Task: estimate the ML-r2SCAN meta-GGA result for La4Mg3Ag(104) (P4/mmm).
Answer: WF 3.2 eV

Task: estimate the ML-r2SCAN meta-GGA result for Ba6Ca5Si7N8(011) (Amm2).
Answer: WF 2.3 eV

Q: What does ML-DFT-LDA give for Ta2N3(013) (Pnma)?
A: The WF is 4.7 eV.

Q: What does ML-r2SCAN meta-GGA give for Ir5Ag2(0001) (R-3m)?
A: The WF is 4.5 eV.

Q: What does ML-r2SCAN meta-GGA give for the (001) surface of PrMn4Sc8 (I4/mmm)?
A: The WF is 3.0 eV.

Q: What does ML-r2SCAN meta-GGA give for Sc2Sn5AlSi2(310) (P4/mbm)?
A: The WF is 4.2 eV.

Task: estimate the ML-r2SCAN meta-GGA result for Sc15Ge2BTe19(001) (Cm).
Answer: WF 4.7 eV

Task: estimate the ML-GGA-PBEsol result for KPb3Te4(201) (Cmmm).
Answer: WF 4.6 eV

Task: estimate the ML-GGA-PBEsol result for Sc2Pd5Bi3(0001) (R-3m).
Answer: WF 4.4 eV

Task: estimate the ML-r2SCAN meta-GGA result for Ga3Zn2Si(11-20) (P-3m1).
Answer: WF 4.3 eV

Q: What does ML-r2SCAN meta-GGA give for ScB(11-21) (P-6m2)?
A: The WF is 3.1 eV.

Task: estimate the ML-r2SCAN+rVV10 result for CdGe2As2(01-18) (R-3m).
Answer: WF 4.5 eV